Estimated by a model fitted to DFT

formula; symmetry; case; functional; remark; result
monoclinic HfO2; -; Mo on Hf's site next to a vacancy of O; ML-predicted HSE06; shallow levels aren't counted; ε(+2/+1) − E_V 3.34 eV
Si-I; -; nearest-neighbour configuration of Ca at a site normally held by Si and one Ga atom in place of a host Si atom; estimated HSE06; shallow levels aren't counted; ε(+1/0) referenced to the valence band edge 0.18 eV
θ-Al2O3; -; Re on Al's site next to Sn on Al's site; ML-HSE06; shallow levels aren't counted; ε(+1/0) − E_V 4.79 eV
Hf0.5Zr0.5O2 in hafnia's polar orthorhombic form, with Hf and Zr in alternate (001) planes; -; nearest-neighbour configuration of Fe at an interstitial site and one Li atom in place of a host Zr atom; ML-HSE06; shallow levels aren't counted; position of the +3/+1 level above the VBM 0.84 eV
wurtzite GaN; P63mc; In on the Ga sublattice in the first coordination shell of the Na-on-Ga substitution; surrogate HSE06; shallow levels aren't counted; transition level for -1/-2 relative to the VBM 1.14 eV
molybdenite (MoS2); P63/mmc; nearest-neighbour pair of a single Ge atom replacing Mo and P on the S sublattice; estimated HSE06; shallow levels aren't counted; transition level above valence band (-1/-2) 0.86 eV
C-type Sc2O3; -; B occupying one Sc site in the first coordination shell of Zr occupying one Sc site; ML-estimated HSE06; shallow levels aren't counted; location of ε(+3/+2) above the valence band edge 0.07 eV
rutile TiO2; -; Te_O substitution beside fluorine at an oxygen site; ML-estimated HSE06; shallow levels aren't counted; thermodynamic charge transition level (+3/+1) from the valence band 1.38 eV
baddeleyite (ZrO2); -; La_Zr substitution paired with P substituting for Zr; estimated HSE06; shallow levels aren't counted; ε(+1/0) − E_V 0.85 eV
zircon, ZrSiO4; -; Cu_Zr-N_O pair; ML-HSE06; shallow levels aren't counted; transition level above valence band (+4/+3) 0.85 eV
4H-SiC; -; first-neighbour pair formed by the Ag_Si substitutional defect and F on the C sublattice; estimated HSE06; shallow levels aren't counted; transition level above valence band (+1/0) 1.11 eV
c-BN; -; Ti on B's site next to interstitial N; estimated HSE06; shallow levels aren't counted; transition level above valence band (0/-1) 4.79 eV